Surrogate-model predictions

- α-Al2O3, C interstitial immediately neighbouring substitutional Ga on the Al site: ML-HSE06 association energy for Ga_Al(0) + C_i(-1) → Ga_Al–C_i(-1) 0.33 eV
- hexagonal GeO2, C on O's site next to Ca on Ge's site: surrogate HSE06 (remark: shallow levels aren't counted) +1/0 charge-state transition energy above the VBM 3.19 eV